Predictions of a model fitted to DFT for known or invented materials:

At the ML-DFT (r2SCAN) level, CsClF$_4$ (space group C2/c) shows a cell volume per atom of 19.9 A^3/atom.